# Values estimated by a neural network for possibly hypothetical materials (not calculations)

ML-HSE predicts that cubic IrMgNaH<sub>6</sub> (P-43m, No. 215) has an estimated bandgap energy of 4.80 eV.
ML-HSE predicts that monoclinic ThMgSiO<sub>5</sub> (C2/c, No. 15) has an estimated bandgap energy of 6.35 eV.
ML-HSE predicts that monoclinic Ta<sub>2</sub>Zr<sub>2</sub>Mg<sub>3</sub>N<sub>8</sub> (C2/m, No. 12) has an estimated bandgap energy of 1.70 eV.
ML-HSE gives CsBiMo2O8 (P-3) an estimated bandgap energy of 4.59 eV.
ML-HSE gives triclinic Al<sub>6</sub>ZnGeSb<sub>8</sub> (P-1, No. 2) an estimated bandgap energy of 0.87 eV.
ML-HSEsol gives cubic Pt<sub>3</sub>SnYLa<sub>3</sub>O<sub>14</sub> (Fd-3m, No. 227) an estimated bandgap energy of 3.11 eV.
ML-HSE predicts that monoclinic C<sub>3</sub>H<sub>4</sub>F<sub>3</sub>NO (P2<sub>1</sub>/c, No. 14) has an estimated bandgap energy of 6.71 eV.
ML-HSE gives monoclinic Cd<sub>2</sub>Y<sub>2</sub>O<sub>5</sub> (P2<sub>1</sub>, No. 4) an estimated bandgap energy of 2.91 eV.
ML-HSE predicts that Na2PtI6 (R-3) has an estimated bandgap energy of 1.85 eV.
ML-HSEsol gives tetragonal ZnSiAs<sub>2</sub> (I-42d, No. 122) an estimated bandgap energy of 1.75 eV.
ML-HSE gives triclinic La<sub>2</sub>SbS<sub>5</sub> (P-1, No. 2) an estimated bandgap energy of 1.33 eV.
ML-HSE predicts that tetragonal InCsCl<sub>4</sub> (I4<sub>1</sub>/a, No. 88) has an estimated bandgap energy of 5.26 eV.
ML-HSE gives rhombohedral Sr<sub>2</sub>TeSe (R-3m, No. 166) an estimated bandgap energy of 2.49 eV.
ML-G0W0 with spin-orbit coupling gives cubic SnBa<sub>2</sub>Te<sub>2</sub>Se<sub>2</sub> (I23, No. 197) an estimated bandgap energy of 2.14 eV.
ML-HSE predicts that rhombohedral SbNbCr<sub>2</sub>O<sub>6</sub> (R3, No. 146) has an estimated bandgap energy of 1.99 eV.
ML-HSE gives orthorhombic Ti<sub>2</sub>ZrHfBa<sub>8</sub>Te<sub>8</sub>O<sub>8</sub> (Cmmm, No. 65) an estimated bandgap energy of 1.12 eV.
ML-HSE predicts that tetragonal Bi<sub>2</sub>ZnCdCu<sub>2</sub> (P-4m2, No. 115) has an estimated bandgap energy of 0.00 eV.
ML-HSE gives rhombohedral ReCdF<sub>6</sub> (R-3, No. 148) an estimated bandgap energy of 3.92 eV.
ML-HSE gives Na3CuTa3NbO12 (R3) an estimated bandgap energy of 2.20 eV.
ML-HSE06+D3 predicts that triclinic As<sub>15</sub>Cl<sub>2</sub>S<sub>16</sub>Br<sub>15</sub> (P1, No. 1) has an estimated bandgap energy of 2.37 eV.
ML-HSE gives orthorhombic NiTmAs (Pnma, No. 62) (remark: 4f levels left out) an estimated bandgap energy of 0.00 eV.
ML-HSE predicts that monoclinic V<sub>3</sub>BrCl<sub>7</sub> (Cm, No. 8) has an estimated bandgap energy of 0.75 eV.
ML-HSE gives rhombohedral Cr<sub>3</sub>Mg<sub>2</sub>YS<sub>8</sub> (R-3m, No. 166) an estimated bandgap energy of 2.66 eV.
ML-G0W0 with spin-orbit coupling gives hexagonal CaSr<sub>3</sub>Sb<sub>2</sub>Te (P6<sub>3</sub>/mmc, No. 194) an estimated bandgap energy of 1.62 eV.
ML-HSE gives monoclinic C<sub>6</sub>H<sub>6</sub>CdBr<sub>2</sub>N<sub>4</sub> (P2<sub>1</sub>/c, No. 14) an estimated bandgap energy of 4.14 eV.
ML-HSE06+D3 gives trigonal AgH (P-3m1, No. 164) an estimated bandgap energy of 0.89 eV.
ML-GW (G₀W₀@r²SCAN) gives triclinic Ga<sub>11</sub>In<sub>12</sub>Si<sub>2</sub>P<sub>23</sub> (P1, No. 1) an estimated bandgap energy of 1.43 eV.
ML-HSE gives trigonal ScCdKCl<sub>6</sub> (P-31c, No. 163) an estimated bandgap energy of 5.39 eV.
ML-DD-r²SCANH with spin-orbit coupling gives monoclinic GaInAg<sub>2</sub>Se<sub>4</sub> (C2/m, No. 12) an estimated bandgap energy of 0.82 eV.
ML-HSE gives rhombohedral ScRbSe<sub>2</sub> (R3m, No. 160) an estimated bandgap energy of 2.26 eV.
ML-HSE predicts that orthorhombic Ag<sub>2</sub>NiMg<sub>5</sub> (Pbam, No. 55) has an estimated bandgap energy of 0.00 eV.
ML-DD-r²SCANH with spin-orbit coupling gives Tl2Zn3HgB2S12 (Cmm2) an estimated bandgap energy of 2.75 eV.